Estimated by a model fitted to DFT

{"formula": "alpha-Al2O3", "sg": "R-3c", "case": "N substituting for O paired with Si at an O site", "xc": "estimated HSE06", "pair binding energy (N_O(-1) + Si_O(+2) → N_O–Si_O(+1)) [eV]": 3.05}
{"formula": "CuAu-I ordered InGaAs2", "sg": "P-4m2", "case": "Cu_In-Ge_In pair, an ordered alloy", "xc": "ML-estimated HSE06", "remark": "shallow levels aren't counted", "0/-1 thermodynamic level below the CBM [eV]": 0.52}
{"formula": "α-quartz SiO2", "case": "empty O lattice site in the first coordination shell of an interstitial F atom", "xc": "surrogate HSE06", "pair binding energy at total charge -1 [eV]": 0.49}
{"formula": "zinc-blende GaSb", "case": "Sr_Ga-Sb_i complex", "xc": "estimated HSE06", "binding energy of the pair in charge state -1 [eV]": 0.24}
{"formula": "Si", "sg": "Fd-3m", "case": "Ta interstitial carrying total charge +3, diamond-cubic", "xc": "ML-estimated r2SCAN", "migration barrier [eV]": 1.76}
{"formula": "cubic BAs", "case": "Ga substituting for B next to a Na_i interstitial", "xc": "estimated HSE06", "binding energy (positive if they attract) (Ga_B(0) + Na_i(+1) → Ga_B–Na_i(+1)) [eV]": 0.16}
{"formula": "beta-Ga2O3", "sg": "C2/m", "case": "Be atom at an interstitial site beside an Al_Ga substitution", "xc": "surrogate HSE06", "binding energy for E_F pinned at the conduction band's bottom [eV]": 0.02}
{"formula": "bixbyite Y2O3", "case": "interstitial Mn atom with an empty O lattice site as its nearest neighbour", "xc": "ML-estimated HSE06", "binding energy for all-neutral constituents [eV]": 0.73}
{"formula": "fcc Rh", "case": "I_Rh-V_Rh pair", "xc": "ML-predicted r2SCAN", "migration enthalpy [eV]": 1.74}
{"formula": "rock-salt MgO", "case": "one Ga atom in place of a host O atom with a single As atom replacing O as its nearest neighbour", "xc": "ML-estimated HSE06", "fixed-charge binding energy for As_O(0) + Ga_O(+1) → As_O–Ga_O(+1) [eV]": 2.34}
{"formula": "2H-MoS2", "sg": "P63/mmc", "case": "Re on Mo's site next to Ti on Mo's site", "xc": "ML-predicted HSE06", "binding energy of the neutral pair [eV]": 1.28}
{"formula": "bulk hexagonal BN", "case": "missing N atom beside Mn at a B site", "xc": "ML-HSE06", "remark": "shallow levels aren't counted", "+1/0 level, VBM-referenced [eV]": 1.48}
{"formula": "La2O3", "sg": "P-3m1", "case": "Cu on the La site paired with a La vacancy, q = -5, hexagonal", "xc": "ML-predicted r2SCAN", "migration energy [eV]": 1.35}
{"formula": "Hf0.5Zr0.5O2 in hafnia's polar orthorhombic form, with Hf and Zr in alternate (001) planes", "case": "Cd_Hf-Cu_Zr complex", "xc": "estimated HSE06", "charge-conserving binding energy for Cd_Hf(0) + Cu_Zr(0) → Cd_Hf–Cu_Zr(0) [eV]": 0.97}
{"formula": "bromellite (BeO)", "case": "Li substituting for Be in the first coordination shell of a single Nb atom replacing Be", "xc": "ML-estimated HSE06", "remark": "shallow levels aren't counted", "ε(-2/-4) − E_V [eV]": 9.5}
{"formula": "ZnTe", "sg": "F-43m", "case": "interstitial S diffusion, zinc-blende, charge +1", "xc": "ML-estimated r2SCAN", "migration barrier [eV]": 0.57}